Estimated by a model fitted to DFT

1. 3C-SiC in F-43m, complex of an Al_C substitution and Al at a Si site: ML-HSE06 (remark: shallow levels aren't counted) energy of the 0/-1 transition above the valence band top 1.65 eV